Estimated by a model fitted to DFT

According to ML-predicted HSE, Zr on Ga's site next to interstitial N in beta-Ga2O3 (C2/m) has a binding energy E_b for Zr_Ga[+] + Nᵢ[0] -> (Zr_Ga–Nᵢ)[+] (energy released on pairing) of 0.18 eV.
According to surrogate HSE, S on O's site next to interstitial O in α-Al2O3 (R-3c) has a binding energy E_b for E_F at midgap (energy released on pairing) of 0.92 eV.
According to ML-HSE, a S–Li defect pair (S_Si–Liᵢ) in 3C-silicon carbide has a binding energy E_b for neutral defects (energy released on pairing) of 0.68 eV.